Calculated results with some random noise added

| Compound | System | Method | Result |
|---|---|---|---|
| Ge | Sn–F defect pair (Sn<sub>Ge</sub>–F<sub>i</sub>) | approximate HSE06 | binding energy E<sub>b</sub> for Sn<sub>Ge</sub><sup>0</sup> + F<sub>i</sub><sup>-</sup> ⇌ (Sn<sub>Ge</sub>-F<sub>i</sub>)<sup>-</sup> (isolated defects minus complex) 0.17 eV |
| AlN | Ga–Mg defect pair (Ga<sub>Al</sub>–Mg<sub>Al</sub>) | approximate HSE06 | binding energy E<sub>b</sub> for neutral defects (isolated defects minus complex) -0.08 eV |